Calculated results with some random noise added

According to approximate HSE06, the 1NN complex of C substituting for N with one Ga atom in place of a host Al atom in wurtzite AlN has an association energy for C_N(-1) + Ga_Al(0) → C_N–Ga_Al(-1) of 0.49 eV.
According to approximate HSE06, zirconium at a silicon site paired with a V_Si vacancy in alpha-quartz SiO2 in P3221 (remark: a lower state of Zr_Si–v_Si(+1) may be missing; Zr_Si–v_Si can rearrange into a lower defect) has a binding energy of the pair in charge state +1 of 3.45 eV.
According to approximate HSE06, the As-on-Si substitution and one Ni atom in an interstitial position side by side in diamond cubic Si (remark: As_Si–Ni_i(0) is lower with its parts further apart) has a thermodynamic +1/0 level above the valence band of 1.56 eV.
According to approximate HSE06, the Ga_Al-Ga_Al pair in theta-Al2O3 in C2/m (remark: some electrons of Ga_Al–Ga_Al(-2) may be the host's own; the host may rearrange around Ga_Al–Ga_Al(-2)) has a defect-pair binding energy for Ga_Al(0) + Ga_Al(0) + 2 e⁻ → Ga_Al–Ga_Al(-2) of -0.11 eV.
At the approximate HSE06 level, the Lu_Hf-Nb_Hf pair in monoclinic HfO2 in P21/c shows a ε(-1/-2) referenced to the valence band edge of 5.49 eV.
According to approximate HSE06, the La_Hf-Y_Zr pair in HfZrO4 in Pc (an ordered alloy) has a binding energy, neutral complex from neutral partners of 0.91 eV.
According to approximate r2SCAN, mobile interstitial Al, q = +3 in GaN (wurtzite) has a migration barrier (within the (0 0 1) plane) of 1.16 eV.
At the approximate HSE06 level, the C monovacancy adjacent to the S_C substitutional defect in 4H-SiC shows a transition level below conduction band (+3/+2) of 2.15 eV.
According to approximate HSE06, substitutional Zn on the Ga sublattice beside C substituting for O in β-Ga2O3 in C2/m has an energy of the -1/-2 transition above the valence band top of 3.73 eV.
According to approximate HSE06, C on the O sublattice directly beside Si substituting for Zr in m-ZrO2 has a E(+3/+2) − E_VBM of 2.59 eV.
At the approximate HSE06 level, a single Ti atom replacing Hf and F on the O sublattice on neighbouring sites in hafnon, HfSiO4 shows a charge-neutral pair binding energy of 3.75 eV.